Learned estimates of DFT results for possibly hypothetical materials (not simulated directly).

cerium gallium germanide CeGaGe2 (#63)
functional: ML-r²SCAN
modulus of elasticity in tension: 103 GPa

VGa2Al (I-4m2)
functional: ML-r2SCAN+rVV10
modulus of elasticity in tension: 253 GPa

LiBi3O2(PO4)2 (P1)
functional: ML-r²SCAN
modulus of elasticity in tension: 82 GPa

Li2Y2Tc3B2Pt9 (Immm)
functional: ML-r²SCAN
modulus of elasticity in tension: 220 GPa